Machine-learning estimates, not calculations

Q: What does ML-predicted HSE06 give for a nearest-neighbor B_Si–Sr_Si pair in quartz (silica) (P3_221)?
A: The pair binding energy for B_Si^0 + Sr_Si^+ ⇌ (B_Si–Sr_Si)^+ (energy released on pairing) is 2.35 eV.

Task: estimate the estimated HSE06 result for a nearest-neighbor Al_C–Au_C pair in 4H-silicon carbide (P6_3mc).
Answer: pair binding energy for Al_C^0 + Au_C^+ ⇌ (Al_C–Au_C)^+ (energy released on pairing) 1.13 eV

Q: What does ML-estimated HSE06 give for a nearest-neighbor Be_Sn–P_Sn pair in α-tin monoxide?
A: The pair binding energy for Be_Sn^0 + P_Sn^+ ⇌ (Be_Sn–P_Sn)^+ (energy released on pairing) is 0.42 eV.

Q: What does ML-HSE06 give for a nearest-neighbor C_La–C_O pair in A-lanthanum oxide?
A: The pair binding energy for C_La^3- + C_O^2- ⇌ (C_La–C_O)^5- (energy released on pairing) is 1.45 eV.

Task: estimate the ML-HSE06 result for a nearest-neighbor S_O–O_i pair in monoclinic gallium oxide.
Answer: pair binding energy for S_O^4+ + O_i^0 ⇌ (S_O–O_i)^4+ (energy released on pairing) 2.26 eV

Q: What does estimated HSE06 give for a nearest-neighbor As_N–Zn_Al pair in wurtzite aluminum nitride (P6_3mc)?
A: The pair binding energy for As_N^0 + Zn_Al^- ⇌ (As_N–Zn_Al)^- (energy released on pairing) is 0.24 eV.

Task: estimate the ML-estimated HSE06 result for interstitial Cl next to interstitial Li in ZrSiO4 (I41/amd).
Answer: pair binding energy for Cl_i^- + Li_i^+ ⇌ (Cl_i–Li_i)^0 (energy released on pairing) 0.9 eV

Q: What does ML-predicted HSE06 give for a nearest-neighbor Zr_Ga–C_i pair in wurtzite gallium nitride (P6_3mc)?
A: The pair binding energy for Zr_Ga^+ + C_i^+ ⇌ (Zr_Ga–C_i)^2+ (energy released on pairing) is -0.2 eV.